Approximate values: calculated results with some random noise added.

Within the approximate HSE06 approximation, the (-1/0) thermodynamic transition level below the conduction band edge for a Mg atom occupying a Si lattice site (Mg_Si) in β-Si3N4 (No. 176) takes the value 5.20 eV.
Approximate r2SCAN | thallium in platinum at 750 K | Gibbs free energy of grain boundary segregation | -0.4 eV
Estimated band offset CBM(GaAs0.5Sb0.5) − CBM(InAs) for InAs/GaAs0.5Sb0.5 on InAs(001) (approximate HSE06 + spin-orbit coupling): about 0.52 eV.
The approximate r2SCAN data give the ΔE (substituting for Si in Si atomic layer 3, relative to the main interface site) for a substitutional Mg impurity (Ge or Si site) at the Ge-on-Si(001) interface (1.69×10¹⁴ per cm²) as about 0.91 eV.
For the upper-bound migration barrier for 3D percolation for Au_i migration in zincblende BAs (No. 216, charge state -1), the approximate r2SCAN value is 1.7 eV.
In the case of sample 13 of the a-Ti0.50(Si,Ge)0.50/Si0.5Ge0.5 contact stack with In-for-Ge substitution in the amorphous layer (site 1, local environment: 5 Ti, 1 Ge), the segregation energy E_seg from the bulk from approximate HSE06 + spin-orbit coupling is about -1.23 eV.
Within the approximate r2SCAN approximation, the solute segregation energy at the strongest trapping site for chromium in nickel at 650 K takes the value about -0.2 eV.
Result for Mo0.5W0.5Se2 on PtS2 (remark: this method failed a lab check: barrier for holes), approximate r2SCAN+rVV10 with HSE06 band edges level, band offset VBM(PtS2) − VBM(Mo0.5W0.5Se2): about -1.37 eV.
Density functional theory with approximate HSE06 puts the E_bind for neutral defects (positive if bound) for a defect pair of a La atom occupying a Hf lattice site and a Zr atom occupying a Hf lattice site (La_Hf–Zr_Hf) in o-HfO2 (No. 29) at 0.6 eV.
System: a defect pair of a C atom occupying an O lattice site and a C atom occupying a Si lattice site (C_O–C_Si) in alpha-quartz SiO2 (No. 154) (remark: C_O–C_Si(+4) may not be converged; the host may rearrange around C_O–C_Si(+4)); functional: approximate HSE06; metastable (+3/+4) thermodynamic transition level below the conduction band edge: about 6.77 eV.
For a defect pair of a N atom occupying an O lattice site and a N atom occupying an O lattice site (N_O–N_O) in C-type Y2O3, the (-2/+1) thermodynamic transition level above the valence band edge expected from approximate PBE0 is 3.63 eV.
For the ΔEm for migration in the (0 0 1) plane for diffusion of the In_Al-V_Al complex in AlN (aluminum nitride) (charge state -3), the approximate HSE06 value is about 2.32 eV.
The predicted band offset CBM(Si0.25Ge0.75) − CBM(Si0.6875Ge0.3125) for Si0.6875Ge0.3125/Si0.25Ge0.75 on Si0.8125Ge0.1875(001), using approximate HSE06 + spin-orbit coupling, is about 0.02 eV.
Method: approximate r2SCAN with HSE06 band edges; property: p-type Schottky barrier height; structure: ScRh3 on β-Ga2O3(100) (remark: this method failed its lab check); value: about 3.6 eV.
